Please note that all values here are machine-learned estimates of the indicated method's results, not actual calculations or measurements. Some random noise has been added.

Note on the Fe (110)/Hf-ended SrHfO<sub>3</sub> (010) junction incorporating B at a dose of 6.0e14 cm^-2 (remark: this method failed a lab check: a work of adhesion's change between two substrates): work of separation (relaxed separated slabs minus the joined interface, per unit area, with the impurity on its preferred side) with ML-estimated r2SCAN+rVV10 is 1.4 J/m².
For the segregation energy of the Al interstitial at the interface that Si (110) forms with Mo (bcc) (remark: an idealized interface), ML-estimated r2SCAN yields -2.7 eV.
The relaxed work of adhesion obtained with ML-estimated r2SCAN for the Sr (111)/V<sub>2</sub>C (111) interface after the addition of Si at a dose of 1.3e15 cm^-2 (remark: not checked against measurements) is 1.9 J/m².
If ML-estimated HSE06 is used for the Sb–N complex (Sb_{O}–N_{O}) in ceria (CeO₂) (Fm-3m), the resulting binding energy (positive if they attract) (between neutral defects) is about 1.2 eV.
Method: ML-estimated r2SCAN+rVV10; property: relaxed separation work (lower of the values for leaving the impurity on the film or on the substrate); structure: the Ag (111)/N-ended Ta<sub>2</sub>N (11-21) interface with H at an areal density of 11.8 nm^-2 (remark: this method has passed no lab check, and failed one on pairs that react); value: 1.0 J/m².
With ML-estimated r2SCAN+rVV10, the work of separation for the interface between Ni (111) and KTaO<sub>3</sub> (110) containing 3.3 atoms/nm² of O (remark: this method failed a lab check: a work of adhesion's change between two substrates) is about 1.5 J/m².
The best-site segregation energy (interface minus semiconductor interior) that ML-estimated r2SCAN assigns to substitutional N at the interface of Yb<sub>3</sub>Ge<sub>5</sub> (AlB2 type with ordered vacancies) on Ge (100) (remark: an idealized interface) is about -2.4 eV.
Checked the ML-estimated HSE06 interstitial detachment energy (cost of moving the added interstitial far from the cluster, all species neutral) for a single Ni interstitial attached to the vacancy-dopant cluster As3V in diamond-cubic germanium (Fd-3m) and got 2.23 eV.
Result for Cl on Ge's site next to interstitial Ti in diamond-cubic Ge (Fd-3m), ML-estimated HSE06 level, binding energy (positive if they attract) (between neutral defects): 2.6 eV.
At the ML-estimated r2SCAN+rVV10 level, the relaxed separation work (lower of the values for leaving the impurity on the film or on the substrate) for the interface between Mo (110) and polar orthorhombic hafnia-structured ZrO<sub>2</sub> (210) containing Cl at an areal density of 4.3 nm^-2 (remark: this method failed a lab check: a work of adhesion's change between two substrates) is 0.5 J/m².
Q: What is the ML-estimated r2SCAN interfacial segregation energy (energy at the preferred interface site, taking the semiconductor interior as zero) for an interface between Ni<sub>4</sub>B<sub>3</sub> and Si (100) containing a single P atom replacing Si (remark: an idealized interface)? A: -0.9 eV.
